Estimated by a model fitted to DFT

Calculations on Al on In's site next to Re on In's site in bixbyite In2O3 (Ia-3) with ML-estimated DFT-HSE06 yield an association energy (neutral pair from neutral constituents, positive if bound) of 0.09 eV.
With surrogate DFT-HSE06, we obtain for Cd on Ga's site next to Lu on Ga's site in wurtzite GaN (P63mc) an association energy (Cd_Ga[−] + Lu_Ga[0] -> (Cd_Ga-Lu_Ga)[−], positive if bound) of 0.02 eV.
With ML-predicted DFT-HSE06, we obtain for the In–Zn complex (In_C–Zn_Si) in 4H-SiC (P63mc) (remark: shallow levels aren't counted) a (2+/+) charge transition level above the VBM of 0.13 eV.
With ML-predicted DFT-HSE06, we obtain for the Sc–Sc complex (Sc_Al–Sc_Al) in theta-Al2O3 (C2/m) (remark: shallow levels aren't counted) a (+/0) charge transition level above the VBM of 0.13 eV.
With estimated DFT-HSE06, we obtain for the Fe–Nb complex (Fe_Al–Nb_Al) in AlN an association energy (Fermi level at the valence band maximum, positive if bound) of -0.36 eV.
Calculations on the W–Fe complex (W_Hf–Fe_i) in monoclinic HfO2 (P21/c) with estimated DFT-HSE06 yield an association energy (W_Hf[−] + Fe_i[−] -> (W_Hf-Fe_i)[2−], positive if bound) of 0.93 eV.
Calculations on Al on Ga's site next to Ga on Zn's site in InGaZnO4 (P2/m) (an ordered alloy) with surrogate DFT-HSE06 yield an association energy (Fermi level in the middle of the gap, positive if bound) of 0.02 eV.
Calculations on a complex of a substitutional Bi dopant and an interstitial vanadium atom in Ge with estimated DFT-HSE06 yield an association energy (neutral pair from neutral constituents, positive if bound) of 0.39 eV.